Output of a DFT surrogate for materials that may not exist (not calculations).

| Crystal | Space group | System | Functional | Remark | Result |
|---|---|---|---|---|---|
| triclinic C5H5F5O2Zn(0 1 1) surface | P-1, #2 | - | ML-r²SCAN+rVV10 | - | surface energy 0.17 J/m2 |
| Sc0.5Mg0.5Al1.27Dy0.32/GaN stack | - | - | ML-r²SCAN with hybrid band edges | a learned potential made the glass; this method failed a lab check; 4f levels left out | CBM of Sc0.5Mg0.5Al1.27Dy0.32 relative to GaN 0.76 eV |
| Rh4Pt5Zn | P4/mmm | - | ML-r2SCAN meta-GGA | - | ΔE_f -0.14 eV/atom |
| monoclinic Y6Se2S3 | C2/m, #12 | - | ML-r²SCAN+rVV10 | - | elastic shear modulus 42.5 GPa |
| monoclinic Sc4Sb4Se9S3 | P2_1/m, #11 | Sb-on-Sc antisite defect (Sb_Sc), under the most favorable growth conditions for the defect | ML-r²SCAN+rVV10 with HSE06 band edges | further charges may be stable | formation energy ΔE_f with the Fermi level at the center of the bandgap 0.11 eV |
| a-MgO–In2O3–Ga2O3–HfO2 (51 mol% MgO, 16.3 mol% In2O3, 14.4 mol% Ga2O3, 18.3 mol% HfO2) | - | - | ML-r²SCAN+rVV10 | a learned potential made the glass | mass density (ρ) 5.79 g/cm^3 |
| LuCoZn | Pnma | - | ML-r²SCAN+rVV10 | - | bulk modulus K 96 GPa |
| trigonal SrPtBr6 | P-31c, #163 | - | ML-r2SCAN meta-GGA | without LO-TO splitting | highest phonon wavenumber at q = 0 (without LO–TO splitting) 238 cm-1 |
| CsPbCl3(100)/CaZnF4(001) stack | - | - | ML-r²SCAN+rVV10 with HSE06 band edges | - | VBM of CsPbCl3 relative to CaZnF4 4.80 eV |
| Nb3Si2(100) on trigonal GeO2(10-11) | - | - | ML-r²SCAN+rVV10 | this method failed a lab check | W_sep 2.88 J/m2 |
| triclinic In3S3N | P-1, #2 | T/K = 300 | ML-r2SCAN meta-GGA | - | k_L (no isotope scattering) 2.31 W/(m·K) |
| In0.1875Al0.125Ga0.6875As/ZnxCd1−xS (x = 0.1875) heterojunction, pseudomorphic on GaAs(001) | - | - | ML-HSE06 with spin–orbit coupling | this method failed a lab check | CBM of Zn0.1875Cd0.8125S relative to In0.1875Al0.125Ga0.6875As -0.42 eV |
| Li3CaO4 | P2/c | (011) surface | ML-r2SCAN meta-GGA | - | surface energy 0.61 J/m2 |
| LiF(100) on Y2Ge2O7(100) | - | - | ML-r²SCAN+rVV10 | this method failed a lab check | W_sep 0.53 J/m2 |
| trigonal K2SnAs2S6 | P-3, #147 | - | ML-r²SCAN and r²SCAN+rVV10 | - | low-frequency dielectric constant 10.2 |
| Ca2MgWO6 | P21/c | Mg migration by the vacancy mechanism, charge: 2, path: the easiest | ML-HSE06 on a learned potential's paths | - | E_m 3.52 eV |
| CaMg7Pt8O24 | R-3c | temperature: 300 | ML-r2SCAN meta-GGA | - | r2SCAN-BTE orientationally averaged lattice thermal conductivity at 300 K in the isotopically pure limit 12.9 W/(m·K) |
| Sr3Ga3Ge2NbO14 | P321 | (10-11) surface | ML-r2SCAN meta-GGA | - | surface energy 1.14 J/m2 |
| amorphous Si56N44 at 2.180 g/cm³ | - | - | ML-r²SCAN+rVV10 | a learned potential made the glass | modulus of elasticity 132 GPa |
| Hf2VN4 | P-1 | (010) surface | ML-r2SCAN meta-GGA | - | energy of nitrogen adsorption with the regularized-restored SCAN (r²SCAN) functional 0.66 eV |
| K2Ca6In2NF2 | R3m | - | ML-r2SCAN meta-GGA | - | bulk modulus K 26.2 GPa |
| amorphous In30Zn29Ga26Ge15 oxide | - | - | ML-r²SCAN+rVV10 | a learned potential made the glass | mass density (ρ) 5.73 g/cm^3 |
| Li2SrO3 | Cmc21 | - | ML-r²SCAN+U | - | elastic shear modulus 37.9 GPa |
| monoclinic Ca2RuCr2 | C2/m, #12 | - | ML-r2SCAN meta-GGA | - | plasma frequency 2.08 eV |